| formula | space group | system | theory | remark | result |
|---|---|---|---|---|---|
| B2 ZrZn(221) surface | - | - | ML-PBEsol | - | specific surface energy 2.1 J/m^2 |
| ZrRuRhGa | #166 | - | ML-r2SCAN | - | formation enthalpy -0.8 eV/atom |
| Mg$_{5}$CdS$_{6}$ | #12 | $\mathrm{Cd_{S}}$ | ML-HSE06 | further charges may be stable | (0/−1) level relative to the valence band maximum 3.0 eV |
| amorphous S oxynitride with 29% N | - | - | an ML model of a learned potential | - | density 3.0 g/cc |